Machine-learning estimates (not simulated directly).

According to ML-r2SCAN meta-GGA, a neutral O vacancy in monoclinic Ac2GeO5 (P2_1/c, #14) (O-rich) has a formation energy of 3.53 eV. According to ML-r2SCAN meta-GGA, a neutral Ti vacancy in TiCr5Ga2 (P-4m2) (Ti-rich) has a formation energy of 1.97 eV. At the ML-r2SCAN+rVV10 level, a neutral S vacancy in LiZn2ScS4 (R-3m) (S-rich) shows a formation energy of 3.55 eV. According to ML-r2SCAN meta-GGA, a neutral C vacancy in C12H22N4 (P-1) (C-rich) has a formation energy of 0.04 eV.